Approximate values from a learned model for possibly hypothetical materials (not simulated directly)

formula  symmetry  system  theory  remark  result
Ba6SbO8  Fm-3m, #225  barium–antimony anti-site defect pair, charge: 0  ML-r2SCAN meta-GGA  -  formation energy of a pair of neighbouring anti-site defects 2.0 eV
calcium monosulfide  Fm-3m, #225  H_i defect  ML-HSE06 hybrid DFT  further charges may be stable  (0/+1) level relative to the valence band maximum 2.2 eV
MgSb8Al2  P-1  -  ML-r2SCAN meta-GGA  -  shear modulus of elasticity 19 GPa
non-crystalline WO3-SiO2-GeO2 (molar ratio 70:18:12)  -  -  ML-r²SCAN+rVV10  a learned potential made the glass  elastic modulus 40 GPa